Crystal; Symmetry; Functional; Interband ε2 (5 eV)
GaCu; Pm-3m; ML-r2SCAN; 5.76
Sc-Hf-Zr compound Sc₂HfZr₆; #146; ML-r2SCAN; 6.73
Mg₂PtRhC₇ (magnesium platinum rhodium carbide); #99; ML-r2SCAN; 4.52
Hf-Mn-Be-Al compound HfMn₄Be₁₂Al₆; #47; ML-r2SCAN; 10.3